ML-r2SCAN+rVV10 with HSE06 band edges predicts that a magnesium antisite on the tellurium site (MgTe) in rock-salt MgTe (remark: further charges may be stable) has a transition level above valence band (+1/0) of 1.22 eV. ML-HSE06 predicts that a lanthanum substitutional on calcium (LaCa) in orthorhombic inverse perovskite Ca3SiO in Pnma (remark: further charges may be stable) has a transition level above valence band (+1/0) of 0.60 eV. ML-HSE06 predicts that a selenium substitutional on oxygen (SeO) in ZnCO3 in R-3c (remark: further charges may be stable) has a transition level above valence band (+1/0) of 1.31 eV. ML-r2SCAN with HSE06 band edges predicts that an aluminum substitutional on zinc (AlZn) in ZnGeO3 in R-3 (remark: further charges may be stable) has a transition level above valence band (+1/0) of 4.46 eV. ML-r2SCAN with HSE06 band edges predicts that an aluminum substitutional on magnesium (AlMg) in MgS in Fm-3m (remark: further charges may be stable) has a transition level above valence band (+1/0) of 3.55 eV. ML-DD-RSH-CAM predicts that a silver substitutional on oxygen (AgO) in Pb2Zn2BaO7 in Cmcm (remark: further charges may be stable) has a transition level above valence band (+1/0) of 2.21 eV. ML-r2SCAN with HSE06 band edges gives Ce on S's site in Ce4PuS10 in I4/m (remark: further charges may be stable) a transition level above valence band (+1/0) of 1.32 eV. ML-HSE06 predicts that an indium substitutional on cadmium (InCd) in Cd4OSe3 in Pmn21 (remark: further charges may be stable) has a transition level above valence band (+1/0) of 1.19 eV. ML-HSE06 gives O vacancy in Bi(KSeO3)(SeO3) in P-6m2 (remark: further charges may be stable) a transition level above valence band (+1/0) of 1.91 eV. ML-r2SCAN with HSE06 band edges gives a thorium substitutional on cadmium (ThCd) in CdGeAs2 in I-42d (remark: further charges may be stable) a transition level above valence band (+1/0) of 0.49 eV. ML-HSE06 gives interstitial H in ZnInGaO4 in R3m (remark: further charges may be stable) a transition level above valence band (+1/0) of 3.04 eV. ML-HSE06 predicts that a fluorine substitutional on oxygen (FO) in NbYO4 in C2/c (remark: further charges may be stable) has a transition level above valence band (+1/0) of 4.09 eV. ML-HSE06 predicts that Nd on Cu's site in Cu2MgGeTe4 in I-42m (remark: further charges may be stable; 4f levels left out) has a transition level above valence band (+1/0) of 0.62 eV. ML-r2SCAN+rVV10 with HSE06 band edges predicts that an antimony substitutional on tin (SbSn) in SnCdP2 in I-42d (remark: further charges may be stable) has a transition level above valence band (+1/0) of 1.17 eV. ML-HSE06 predicts that a cobalt substitutional on zinc (CoZn) in Zn2HgS3 in Fdd2 (remark: further charges may be stable) has a transition level above valence band (+1/0) of 0.01 eV. ML-DD-RSH-CAM gives O vacancy in SrMg5In2Si2O13 in P3 (remark: further charges may be stable) a transition level above valence band (+1/0) of 4.69 eV. ML-DD-RSH-CAM gives O vacancy in RbLi2Ac2VO6 in R-3m (remark: further charges may be stable) a transition level above valence band (+1/0) of 2.98 eV. ML-r2SCAN with HSE06 band edges gives a gallium substitutional on copper (GaCu) in CuBaSeF in P4/nmm (remark: further charges may be stable) a transition level above valence band (+1/0) of 1.09 eV. ML-r2SCAN with HSE06 band edges predicts that an aluminum substitutional on beryllium (AlBe) in ZnBeGe2As4 in I-4 (remark: further charges may be stable) has a transition level above valence band (+1/0) of 1.29 eV. ML-HSE06 predicts that a nitrogen substitutional on silicon (NSi) in SnCd2SiP4 in I-4 (remark: further charges may be stable) has a transition level above valence band (+1/0) of 1.08 eV. ML-r2SCAN with HSE06 band edges gives interstitial W in Gd2WO6 in P42/mnm (remark: further charges may be stable) a transition level above valence band (+1/0) of 3.63 eV. ML-r2SCAN with HSE06 band edges predicts that an iodine substitutional on tellurium (ITe) in Sr2TeF2 in I4/mmm (remark: further charges may be stable) has a transition level above valence band (+1/0) of 2.97 eV. ML-r2SCAN with HSE06 band edges gives a gallium substitutional on strontium (GaSr) in SrO in Fm-3m (remark: further charges may be stable) a transition level above valence band (+1/0) of 3.66 eV. ML-DD-RSH-CAM gives a chlorine substitutional on oxygen (ClO) in ZrO2 in P21/c (remark: further charges may be stable) a transition level above valence band (+1/0) of 5.71 eV. ML-HSE06 gives the phosphorus vacancy (VP) in SnAg3P7 in P21/m (remark: further charges may be stable) a transition level above valence band (+1/0) of 0.49 eV. ML-HSE06 predicts that F on Se's site in Tb3ONSe2 in C2/m (remark: further charges may be stable; 4f levels left out) has a transition level above valence band (+1/0) of 2.88 eV. ML-DD-RSH-CAM predicts that the sulfur vacancy (VS) in In3PS4 in I-43m (remark: further charges may be stable) has a transition level above valence band (+1/0) of 1.03 eV. ML-DD-RSH-CAM gives a silicon substitutional on gallium (SiGa) in GaAgSe2 in I-42d (remark: further charges may be stable) a transition level above valence band (+1/0) of 1.86 eV. ML-HSE06 gives a europium substitutional on zinc (EuZn) in ZnMgSe2 in P-4m2 (remark: further charges may be stable) a transition level above valence band (+1/0) of 0.67 eV. ML-r2SCAN with HSE06 band edges gives a tungsten substitutional on tantalum (WTa) in Ta2O5 in Cm (remark: further charges may be stable) a transition level above valence band (+1/0) of 3.57 eV. ML-DD-RSH-CAM gives an oxygen substitutional on bismuth (OBi) in Bi4Ni4Hf3 in I-42m (remark: further charges may be stable) a transition level above valence band (+1/0) of 0.09 eV. ML-r2SCAN with HSE06 band edges gives a niobium substitutional on cadmium (NbCd) in CdSbS2Cl in Pnma (remark: further charges may be stable) a transition level above valence band (+1/0) of 1.66 eV.